Q: What does an ML model of the study of adsorption in HSE06 (starting from r2SCAN's structures) give for the Na3C4S(011) surface in Immm, no. 71?
A: The CO adsorption energy (HSE06) is -0.35 eV.